AgSe2Te4(1 0 0) [I4mm]; ML-RPBE; RPBE ΔE_ads(*H) 0.28 eV
Mo2FeFrO8(0001) [P-3]; an ML model of the study of adsorption in HSE06+D4 (starting from r2SCAN+rVV10's structures); HSE06-D4 Ead of C 4.80 eV
ZnMg2Te3(0 4 1) [Cmc2_1]; an ML model of the study of adsorption in HSE06+D4 (starting from r2SCAN's structures); HSE06-D4 Ead of H 1.69 eV
Sn2IrY2(0 0 1) [C2/m]; ML-RPBE; ΔE_ads(CH3) at the RPBE level 0.61 eV
Ga2Pt5Hf(1 1 4) [I4/mmm]; ML-RPBE; ΔE_ads(CO) at the RPBE level -1.21 eV
Ba2Nb5O9 [P4/mmm], (100) surface; ML-BEEF-vdW, on RPBE's structures; BEEF-vdW-computed energy of adsorption for CO -2.20 eV
Ta4ScC5(10-17) [R-3m]; ML-RPBE; RPBE ΔE_ads(*C) 2.55 eV
GaIn4Zn3Ba2(1 1 2) [P-4m2]; an ML model of the study of adsorption in HSE06 (starting from r2SCAN's structures); ΔE_F* (HSE06) -1.50 eV
AsPd2Si2 [Fddd], (311) surface; an ML model of the study of adsorption in HSE06 (starting from r2SCAN's structures); ΔE_H* (HSE06) -0.43 eV
Hg3Pd2Sc3(10-10) [P-62m]; ML-RPBE; RPBE ΔE_ads(*H) -0.54 eV
Fe4TaCa2As3N3(1 1 3) [P4/mmm]; ML-BEEF-vdW, on RPBE's structures; O adsorption energy (BEEF-vdW) -0.85 eV
Ti3Zn2C [P4132], (221) surface; ML-RPBE; RPBE ΔE_ads(*S) -3.32 eV